Rough figures, taken from calculations and perturbed at random.

[approximate HSE06] The relative energy E_rel on an interior Ge lattice site (main interface site taken as zero) for B in place of Ge or Si at the interface of Ge on Si(001) (1.69×10¹⁴ per cm²) is about -0.16 eV.
Property: pairing energy for Fermi level at the valence band maximum (isolated defects minus complex); system: the As_{Si}–Ge_{Si} center in silicon-I; approximate HSE06 value: -0.08 eV.
The approximate r2SCAN+rVV10 data give the work of interfacial separation for LiGa (100)/iron(II,III) oxide (100) as about 1.7 J m-2.
According to approximate r2SCAN+rVV10 with HSE06 band edges, the Schottky barrier Φ_p for Fm-3m Ni(100) on Fm-3m LiF(100) (remark: this method failed a lab check: a barrier's change between two metals on one substrate) equals 5.91 eV.
With exchange and correlation described by approximate HSE06, the segregation energy relative to bulk silicon for lead substituted for germanium or silicon at the interface of Si0.5Ge0.5 grown on Si(001) (1.69 × 10¹⁴ atoms per square centimeter) (remark: the alloy is an ordered stand-in) is -0.1 eV.
With the approximate r2SCAN functional, the E_b (solute–vacancy, positive = attractive) for diffusion of ruthenium-site tin via ruthenium vacancies in hcp ruthenium (P6_3/mmc) works out to about 0.61 eV.
The predicted Schottky barrier Φ_n for YIr in contact with AlGaN2 (10-10) (remark: this method failed its lab check), using approximate r2SCAN with HSE06 band edges, is 1.79 eV.
The approximate r2SCAN+rVV10 with HSE06 band edges CBM of InP relative to BaTiO3 for indium phosphide (110) on an orthorhombic barium titanate (010) substrate is 0.95 eV.
The Φ_Bn shift obtained with approximate HSE06 (Ansatz, unrelaxed) for the Se_Si defect coordinated to 4 Ti and 2 Si at site 3 in plane 1 of Si/a-Ti0.50Si0.50 junction sample 14 is -0.10 eV.
Note on La on Sr's site next to Mg on Ti's site in tetragonal SrTiO3 (I4/mcm) (remark: sensitive to the host's soft mode; the perfect host can distort, which the reference lacks; the host may rearrange around La_Sr–Mg_Ti(+1); the host may rearrange around Mg_Ti(0)): pairing energy for La_{Sr} (q = +1) + Mg_{Ti} (q = 0) → (La_{Sr}–Mg_{Ti}) (q = +1) (isolated defects minus complex) with approximate HSE06 is about 0.28 eV.
System: Sb in place of As at the interface of In0.5Al0.5As on In0.5Ga0.5As(001) (0.72×10¹⁴ per cm²); functional: approximate r2SCAN; interfacial segregation energy relative to bulk In0.5Ga0.5As: about 0.02 eV.
In the approximate r2SCAN+rVV10 with HSE06 band edges description of praseodymium oxytelluride (103) on a magnesium germanide (111) substrate (remark: 4f levels left out), the CBM of Pr2O2Te relative to Mg2Ge is 0.6 eV.
Property: pairing energy for neutral pair from neutral constituents (isolated defects minus complex); system: the Al_{Zn}–Cl_{O} center in wurtzite zinc oxide (P6_3mc); approximate HSE06 value: -0.77 eV.
Density functional theory with approximate HSE06 puts the pairing energy for neutral pair from neutral constituents (isolated defects minus complex) for the Al_{Ga}–Fe_{Ga} center in β-gallium oxide (C2/m) at about -0.07 eV.
The (+/−) transition level above the valence band for F on O's site next to Mg on Zr's site in monoclinic ZrO2 (P21/c) (remark: the host may rearrange around F_O–Mg_Zr(+1)), according to approximate r2SCAN, is -0.1 eV.
As for nickel fluoride (110) on a MgAl2Se4 (0001) substrate, the CBM of NiF2 relative to MgAl2Se4 with approximate r2SCAN+rVV10 with HSE06 band edges comes out at about 0.18 eV.
Modelling Ga for Si in plane 3 (site 1, with 4 Si as neighbours) at a contact of amorphous Ti0.50Si0.50 on Si, sample 22 with approximate HSE06 + SOC, one finds that the impurity segregation energy from the bulk is -0.40 eV.
